# Learned estimates of DFT results for known or invented materials

crystal & space group & method & work function [eV] \\
\hline
(111) cubic Mg-Bi compound MgBi surface & Pm-3m & ML-r²SCAN & 4.17 \\